Machine-learned estimates follow: all values approximate what the named method would give, and none is a calculation or measurement. Some random noise has been added.

Next is the Zn_Si substitutional defect where Re meets SiGe (100) (remark: an idealized interface), where surrogate r²SCAN puts the segregation energy (energy change on moving the dopant from inside the semiconductor to its most stable interface site) at about -1.02 eV.
Based on surrogate r²SCAN, the segregation energy (final minus initial energy as the dopant leaves the semiconductor interior for the best interface site) for an interface between Ca₂N and Si (111) containing the boron-on-Si substitution (remark: an idealized interface) is estimated at -0.4 eV.
[surrogate r²SCAN] The segregation energy (energy change on moving the dopant from inside the semiconductor to its most stable interface site) for tellurium substituting for Si at the interface that Si (111) forms with Zr (remark: an idealized interface) is -2.3 eV.
Note on the magnesium-on-Si substitution placed at the Ga-on-Si (100) interface (remark: an idealized interface): best-site segregation energy with surrogate r²SCAN is about -2.2 eV.
The short answer is that the surrogate r²SCAN bulk-to-interface segregation energy for the Cl_i defect at the Si (110) face beneath a layer of RuO₂ (remark: an idealized interface) is -4.4 eV.
We report the surrogate r²SCAN dopant segregation energy for interstitial gold sitting between the V₃Ge (relaxed from COD 1538974) film and the Si (111) surface (remark: an idealized interface) as about -2.1 eV.
Method: surrogate r²SCAN; property: best-site segregation energy; structure: a single tellurium atom replacing Si sitting between the ScTaO₄ film and the SiGe (100) surface (remark: an idealized interface; a learned potential made the glass); value: -2.16 eV.
At the surrogate r²SCAN level, the segregation energy per atom (most stable interface position minus a position inside the semiconductor) for an interface between In and Ge (110) containing an extra niobium atom between lattice sites (remark: an idealized interface) is about -2.13 eV.
For boron on the Si sublattice at the interface of Si (100) with an overlayer of Sb (remark: an idealized interface), the interface segregation energy (lowest-energy interface site minus semiconductor bulk site) at the surrogate r²SCAN level of theory is about -0.5 eV.
For a system consisting of one hafnium atom in an interstitial position at the interface between NbIr and Si (100) (remark: an idealized interface), the surrogate r²SCAN segregation energy (minimum dopant energy over interface sites minus its energy within the semiconductor) is -3.2 eV.
We report the surrogate r²SCAN segregation energy per dopant atom for gallium substituting for Si at the Ag/Si (110) interface (remark: an idealized interface) as -0.8 eV.
